Machine-learning estimates, not calculations

According to ML-HSE, the F$_{\mathrm{Si}}$–Sc$_{\mathrm{Si}}$ complex in c-Si has a complex binding energy (neutral pair from neutral constituents, positive means attraction) of 2.85 eV.
At the ML-r²SCAN level, Mg$_{\mathrm{i}}$ diffusion in zinc blende GaAs (charge state 0) shows a migration barrier of 1.2 eV.
According to ML-HSE, the Ga$_{\mathrm{S}}$–Ti$_{\mathrm{W}}$ complex in 2H-WS$_{2}$ in P6$_{3}$/mmc (remark: shallow levels aren't counted) has a (0/-1) charge transition level above the VBM of 0.49 eV.
According to ML-HSE, Be on Zn's site next to interstitial H in zinc-blende ZnSe in F-43m has a complex binding energy (neutral pair from neutral constituents, positive means attraction) of 0.29 eV.
According to estimated HSE, Se on Si's site next to interstitial Fe in zinc-blende SiGe in F-43m (an ordered alloy) has a complex binding energy (neutral pair from neutral constituents, positive means attraction) of 0.38 eV.
At the ML-predicted HSE level, Ba on Hf's site next to La on Hf's site in monoclinic HfO2 in P21/c (remark: shallow levels aren't counted) shows a (+1/0) charge transition level above the VBM of 0.48 eV.
At the ML-estimated HSE level, the Cu$_{\mathrm{Al}}$–Si$_{\mathrm{Al}}$ complex in rhombohedral perovskite LaAlO$_{3}$ (remark: shallow levels aren't counted) shows a (+3/+2) charge transition level above the VBM of 0.02 eV.
According to ML-HSE, the F$_{\mathrm{C}}$–Ti$_{\mathrm{C}}$ complex in diamond (C) has a complex binding energy (Fermi level at the conduction band minimum, positive means attraction) of 4.79 eV.
At the ML-predicted HSE level, the Cl$_{\mathrm{C}}$–Sb$_{\mathrm{C}}$ complex in 3C-SiC in F$\bar{4}$3m (remark: shallow levels aren't counted) shows a (+3/+2) charge transition level above the VBM of 1.25 eV.
At the ML-predicted HSE level, interstitial Cu next to interstitial O in α-Al2O3 in R-3c (remark: shallow levels aren't counted) shows a (+1/0) charge transition level below the CBM of 4.37 eV.
According to ML-estimated HSE, the Mg$_{\mathrm{In}}$–Na$_{\mathrm{i}}$ complex in bixbyite In$_{2}$O$_{3}$ has a complex binding energy (neutral pair from neutral constituents, positive means attraction) of 2.49 eV.
According to ML-estimated HSE, the F$_{\mathrm{P}}$–In$_{\mathrm{P}}$ complex in ZB InP (remark: shallow levels aren't counted) has a (+3/+2) charge transition level above the VBM of 0.01 eV.
At the ML-predicted HSE level, the As$_{\mathrm{O}}$–Si$_{\mathrm{Zr}}$ complex in monoclinic ZrO$_{2}$ in P2$_{1}$/c (remark: shallow levels aren't counted) shows a (+3/+1) charge transition level above the VBM of 2.53 eV.
According to estimated HSE, Al on In's site next to Cd on In's site in InGaZnO4 in P2/m (an ordered alloy) (remark: shallow levels aren't counted) has a (0/-1) charge transition level above the VBM of 0.7 eV.
According to surrogate r²SCAN, Co$_{\mathrm{i}}$ diffusion in cuprite Cu$_{2}$O (charge state +1) has a migration barrier of 0.64 eV.
According to ML-estimated HSE, Ni migration by the interstitial mechanism in TiO2 in I41/amd (anatase, charge 0) has a migration barrier of 0.68 eV.